Lu5Si3/Si (100), with C segregation; ML-r²SCAN; interface energy: 0.9 J/m²
In0.25Ga0.75As0.1875P0.8125–GaAs1−xPx (x = 0.5) heterointerface (substrate: Al0.75Ga0.25As(110)); ML-HSE06 with spin–orbit coupling (remark: this method failed a lab check); hole barrier from the first layer into the second: -0.2 eV
K2CuRbSe4 (space group Fddd), neutral Cu vacancy, Cu-rich; ML-r²SCAN; formation energy: 1.1 eV
Y4MnCu4Ag3B (space group P3m1); ML-r²SCAN; shear modulus: 29 GPa
Re3Ti on amorphous Al2O3 with 4.5 O/nm² between them; ML-r²SCAN (remark: a learned potential made the glass); unrelaxed work of separation: 2.6 J/m²
Hf4MoNbAl2 (space group Amm2, #38), (104) surface; ML-r²SCAN; surface energy: 2.1 J/m2
GeSBrCl (space group Pna21, #33); ML-r²SCAN; bulk modulus: 8 GPa
BaTa2O6 (space group P4/m, #83); ML-r²SCAN; mean electron effective mass: 0.9 m_e
U3VSe4S (space group Cmmm, #65), (130) surface; ML-r²SCAN; adsorption energy of S by r2SCAN: -1.7 eV
stack of two LaSiBr monolayers; ML-r2SCAN+rVV10 (remark: this method failed a lab check); work of separation: 0.24 J/m²
MgO (100) (Fm-3m)/BaZrO3 (100) (Pm-3m) interface; ML-r2SCAN+rVV10 with HSE06 band edges; valence offset (film less substrate): 0.2 eV
CdBeAlPN4 (space group I-4); ML-DD-r2SCANH with spin-orbit coupling; estimated band gap: 4.8 eV
P63/mmc CuAlO2(10-10) on Fd-3m Si(100); ML-r2SCAN+rVV10 with HSE06 band edges; valence offset (film less substrate): -1.5 eV
Zr2N (space group P4/mmm, #123), neutral vacant N site, N-rich limit; ML-r²SCAN; formation energy: 3.9 eV
YPd2In5 (space group Immm, #71); ML-r²SCAN; bulk modulus: 81 GPa
Ca2N contact to 1L-antimonene; ML-r2SCAN+rVV10; unrelaxed work of separation: 1.8 J/m²
HfW2/GaSb (100); ML-r²SCAN; interface energy: 0.8 J/m²
La2Ga2Al (space group Immm, #71); ML-r²SCAN; plasma frequency: 3.2 eV
PbSnO3–LaScO3 heterointerface (substrate: Sr0.5Ca0.5ZrO3(001)); an ML model of a dielectric-dependent hybrid with spin–orbit coupling (remark: this method failed a lab check); hole barrier from the first layer into the second: 0.5 eV
NaCr3S5 (space group C2/m, #12), Cr-site Ti; ML-HSE06 (remark: further charges may be stable); transition level above valence band (0/-1): 1.8 eV
PrIrH6 (space group P-1, #2); ML-r²SCAN (remark: 4f levels left out); estimated band gap: 2.4 eV
FrAmF6 (space group R-3, #148); ML-HSE06; electronic permittivity: 2.3
a-Zn0.7Ta0.3O1.45/GaN interface; ML-r2SCAN with hybrid band edges (remark: a learned potential made the glass; this method failed a lab check); electron barrier: 0.8 eV
P2O5 (100) (Pnma)/Mo2N (001) (I41/amd) junction; ML-r2SCAN+rVV10 (remark: this method failed a lab check); work of separation: 0.7 J/m²